Estimates from a network trained on simulations for known or invented materials (not calculations)

formula, space group, theory, wavelength of the reflectance dip [nm]
Tb8As3Te3Se, R-3m, ML-r²SCAN, 562
Ti48Re5SnBi14Pd7, P-62m, ML-r²SCAN, 464
Co2Ir3Pt2, I4/mmm, ML-r²SCAN, 471
Sc4Ir2CuAl, I4mm, ML-r²SCAN, 506
Sr2PtCu3, Fmmm, ML-r²SCAN, 575
Li4MgV4InN3, P-4m2, ML-r²SCAN, 538
Mo5GeB2, I4/mcm, ML-r²SCAN, 416
Y5ScIr6, Cmmm, ML-r²SCAN, 429
Ag2MgSn, P4/mmm, ML-r²SCAN, 650
Sc10SeSCl10, C2/m, ML-r²SCAN, 437
Hf3Ge12Al, P4/mmm, ML-r²SCAN, 488
CaPrCuAg, F-43m, ML-r²SCAN, 548
TiCu2Si2, I4/mmm, ML-r²SCAN, 477
Sr2Pt3Ga4Zn, P-4m2, ML-r²SCAN, 592
ordered Zr0.5Ti0.5As, P63mc, ML-r²SCAN, 460
NiCuAl, Cmcm, ML-r²SCAN, 436
YRh2P3, I-4m2, ML-r²SCAN, 543
CaCu6Ni5O18, P-62m, ML-r²SCAN+U, 554
Ce2SnO2, I4/mmm, ML-r²SCAN, 500
V3Mo2Ir, P4/mmm, ML-r²SCAN, 413
Pd2AuIn2, P4/mbm, ML-r²SCAN, 612
Mg3Ni2Pd, P4/mmm, ML-r²SCAN, 457
W2NiPt3, P4mm, ML-r²SCAN, 515
Mg3NiRu2Sn3, P-62m, ML-r²SCAN, 491